formula & functional & remark & result \\
\hline
amorphous Si1Te1.45N0.36 on SiGe3 & ML-r²SCAN with hybrid band edges & a learned potential made the glass; this method failed a lab check & conduction-band offset (Si1Te1.45N0.36 minus SiGe3) 1.37 eV \\
amorphous ScNdO3 on Si & ML-r²SCAN with hybrid band edges & a learned potential made the glass; this method failed a lab check; 4f levels left out & conduction-band offset (ScNdO3 minus Si) 1.74 eV \\